At the ML-DFT-r2SCAN level, K₃Ni (#3) shows a constant-volume specific heat (Cv, 298 K) of 0.542 kJ/(kg K).
At the ML-r2SCAN + spin-orbit coupling level, Cs₄Tc₃H₈RhF₃₂ (#2) shows a CB spin-splitting coefficient α of 0.0000 eV Å.